Estimated by a model fitted to DFT

## cubic gallium antimonide (100) with a tetragonal strontium orthotitanate (001) overlayer
surrogate r2SCAN+rVV10 results
work of separation: 0.79 J/m²